Properties predicted by machine learning (not simulated directly)

monoclinic Ag₇In₃Al₈K₇F₄₈ (C2) | ML-HSE06 | predicted E_gap: 0.44 eV